Values estimated by a neural network for known or invented materials (not calculations)

With ML-r2SCAN+rVV10 and r2SCAN, we obtain for rhombohedral MgFeHg$_{4}$O$_{6}$ (R-3) an E$_{b}$ (electron polaron) of 45 meV. Calculations on MgCa4Se5 (Ccce) with ML-r2SCAN+rVV10 and r2SCAN yield a binding energy of the hole polaron of 63 meV.